At the ML-r²SCAN+rVV10 level, C14H11N3O5(1 0 0) surface (P-1, no. 2) (from the bulk band edges) shows a valence band maximum below the vacuum level of 5.7 eV.
At the ML-r²SCAN+rVV10 level, Rb7Ce3ZnBiTe12 (Cmcm, no. 63) shows a conduction-band effective mass of 32 m₀.
According to ML-r²SCAN, the Cu/a-HfSiO4 interface (remark: a learned potential made the glass; this method failed a lab check) has a gate electrode EWF of 4.3 eV.
At the ML-r²SCAN+rVV10 level, CePrCd2P2Se2 (P-1, no. 2) shows a hole effective mass mp* of 10 m₀.